These calculated values have been blurred a little, so none is exact

{"formula": "θ-Al2O3", "case": "F-Hf pair (F_O–Hf_Al)", "xc": "approximate HSE", "binding energy (positive if they attract) (F_O(0) + Hf_Al(-1) → F_O–Hf_Al(-1)) [eV]": 1.89}
{"formula": "hexagonal GaN", "case": "Fe-vacancy pair (Fe_Ga–V_N)", "xc": "approximate HSE", "binding energy (positive if they attract) (Fe_Ga(0) + v_N(+2) → Fe_Ga–v_N(+2)) [eV]": 0.33}
{"formula": "4H-SiC", "case": "B-O pair (B_C–O_C)", "xc": "approximate HSE", "binding energy (positive if they attract) (B_C(-1) + O_C(0) → B_C–O_C(-1)) [eV]": 0.49}
{"formula": "m-ZrO2", "case": "Ge-vacancy pair (Ge_Zr–V_O)", "xc": "approximate HSE", "binding energy (positive if they attract) (Ge_Zr(0) + v_O(+2) → Ge_Zr–v_O(+2)) [eV]": 0.68}
{"formula": "wurtzite AlN", "sg": "P63mc", "case": "Si on Al's site next to a vacancy of N", "xc": "approximate HSE", "binding energy (positive if they attract) (Si_Al(-1) + v_N(-2) → Si_Al–v_N(-3)) [eV]": 2.85}
{"formula": "monoclinic HfO2", "case": "Mg-vacancy pair (Mg_Hf–V_O)", "xc": "approximate HSE", "binding energy (positive if they attract) (Fermi level at the conduction band's bottom) [eV]": -0.84}
{"formula": "C", "sg": "Fd-3m", "case": "Al on C's site next to O on C's site", "xc": "approximate HSE", "binding energy (positive if they attract) (Fermi level at the conduction band's bottom) [eV]": 2.94}